Estimated by a model fitted to DFT

When interstitial Al diffusion in cubic InP (F-43m) (zinc-blende, 1+ charge state) is calculated with ML-estimated r2SCAN, the migration barrier is 1.2 eV.
When the C-Li pair (C(B)–Li(B)) in cubic BN (F-43m) is calculated with estimated HSE06, the complex binding energy (Fermi energy at the valence band edge, > 0 is attractive) is 0.38 eV.
When Sb migration by the interstitial mechanism in WSe2 (P63/mmc) (bulk 2H, charge -1) is calculated with surrogate r2SCAN, the migration barrier is 1.16 eV.
We ran ML-estimated HSE06 on the Se-Na pair (Se(Si)–Na(i)) in diamond cubic Si (Fd-3m) (remark: shallow levels aren't counted) and found that its trap level E_t − E_v (+/0) is 1.06 eV.